triclinic GeOS (P1) by ML-r2SCAN+rVV10 -> elastic shear modulus 16.8 GPa
orthorhombic Ni6Pd8In (Fmmm) by ML-DFT-r2SCAN -> elastic shear modulus 61 GPa
hexagonal Zr6Sc3AlGa8Ni3 (P-6m2) by ML-DFT-r2SCAN -> elastic shear modulus 73 GPa
monoclinic CsSbSe3 (P21) by ML-r2SCAN+rVV10 -> elastic shear modulus 8.3 GPa
tetragonal GdAcO4 (I4122) by ML-r2SCAN+U -> elastic shear modulus 51 GPa
trigonal Mg2TiIr2 (P-3m1) by ML-DFT-r2SCAN -> elastic shear modulus 53 GPa
hexagonal BaPtAg (P-6m2) by ML-DFT-r2SCAN -> elastic shear modulus 22.3 GPa
monoclinic V2Mn2ZrAl2B2 (P21/m) by ML-DFT-r2SCAN -> elastic shear modulus 107 GPa
Pa2Fe3Co (Pmna) by ML-DFT-r2SCAN -> elastic shear modulus 39.7 GPa
orthorhombic Zr4Nb2AsO (Cmmm) by ML-DFT-r2SCAN -> elastic shear modulus 70 GPa
Nd2ZnO4 (Cmce) by ML-r2SCAN+U -> elastic shear modulus 68 GPa
orthorhombic In8SiO14 (Pmc21) by ML-DFT-r2SCAN -> elastic shear modulus 43.7 GPa
monoclinic Ba2Ni2Al (C2/c) by ML-DFT-r2SCAN -> elastic shear modulus 14.3 GPa
monoclinic LiBa2BiO6 (P21/c) by ML-DFT-r2SCAN -> elastic shear modulus 32.5 GPa
rhombohedral ZnBi2AlO6 (R3) by ML-DFT-r2SCAN -> elastic shear modulus 54 GPa
orthorhombic Th(SeO3)2 (Pna21) by ML-DFT-r2SCAN -> elastic shear modulus 27.9 GPa